Surrogate-model predictions

[ML-predicted r²SCAN+rVV10] Cmcm ZrGe2(021) on Im-3m Ta(110): work of separation = 3.6 J/m²
[ML-predicted r²SCAN+rVV10] film of hexagonal Cr2AlC(0001) on monoclinic MoO2(010): work of separation = 3.6 J/m²
[ML-predicted r²SCAN+rVV10] Cu(001) on NiGe(011) (MnP structure) (remark: this method has passed no lab check, and failed one on pairs that react): work of separation = 2.6 J/m²
[ML-predicted r²SCAN+rVV10] Pm-3m YMg(110) on R-3m KNdS2(0001) (remark: this method failed a lab check: work of separation): work of separation = 0.3 J/m²
[ML-predicted r²SCAN+rVV10] film of trigonal Pr2O2S(01-11) on rhombohedral MgCN2(01-12): work of separation = 0.8 J/m²
[ML-predicted r²SCAN+rVV10] film of tetragonal SrGa4(112) on cubic FeRh(110): work of separation = 2.4 J/m²
[ML-predicted r²SCAN+rVV10] film of cubic K2Se(110) on cubic Rb2S(110): work of separation = 0.7 J/m²
[ML-predicted r²SCAN+rVV10] R-3m LiPb(01-12) on R-3c Ga2O3(01-12) (remark: this method failed a lab check: work of separation): work of separation = 1.4 J/m²